Rough figures, taken from calculations and perturbed at random.

Next is Zn substituting for Al, Ga or In at the In0.5Al0.5P/In0.5Ga0.5P(001) interface (1.55×10¹⁴ per cm²), where approximate r2SCAN puts the partition energy (inside In0.5Al0.5P less inside In0.5Ga0.5P) at about 0.25 eV.
For reference, the approximate r2SCAN segregation energy (from the interior of Si0.75Ge0.25) for thallium occupying germanium or silicon sites at the interface of silicon grown on (001)-oriented Si0.75Ge0.25 (0.83×10¹⁴ per cm²) (remark: the alloy is an ordered stand-in) is 0.06 eV.
Going by approximate HSE06, the binding energy (positive if they attract) (between neutral defects) for the Mg_{Hf}–Ga_{Hf} pair in ordered Hf0.5Zr0.5O2 (Pc, an ordered alloy) (remark: the host may rearrange around Ga_Hf–Mg_Hf(0); the host may rearrange around Mg_Hf(0)) should be 1.39 eV.
Here the binding energy (positive if they attract) (between neutral defects) for the O_{P}–Mg_{In} pair in indium phosphide (InP) is given by approximate HSE06 as about 2.5 eV.
What does approximate r2SCAN give for the upper bound on the migration barrier (in all three dimensions) of the Sr–vacancy pair moving on the Hf sublattice in polar orthorhombic hafnium oxide (charge state -6)? 4.39 eV.
Approximate HSE06 binding energy (positive if they attract) (between neutral defects) for La on Hf's site next to Nb on Hf's site in monoclinic HfO2 (P21/c): 3.2 eV.
The approximate r2SCAN number for the energy relative to the main interface site (in place of Ge, in the second atomic layer of Si0.5Ge0.5) of Si0.5Ge0.5 on (001) Si with Ga substitution for either Ge or Si at the interface (1.69×10¹⁴ per cm²) (remark: the alloy is an ordered stand-in) is about 0.06 eV.
Modelling W migration by the interstitial mechanism in BN (P63/mmc, hexagonal, charge +2, unpaired electrons: 2) with approximate HSE06, one finds that the migration barrier (within the (0 0 1) plane) is about 2.3 eV.
Going by approximate r2SCAN, the segregation energy (from the interior of AlN) for AlN on (0001) GaN with O substitution for N at the interface (0.71×10¹⁴ per cm²) should be about -0.02 eV.
Checked the approximate HSE06 binding energy (positive if they attract) (between neutral defects) for the V_{W}–Ta_{W} pair in 2H-tungsten diselenide and got about 0.87 eV.
The approximate HSE06 prediction for the binding energy (positive if they attract) (between neutral defects) of Ga on Si's site next to P on Ge's site in zinc-blende SiGe (F-43m, an ordered alloy) is about 2.42 eV.
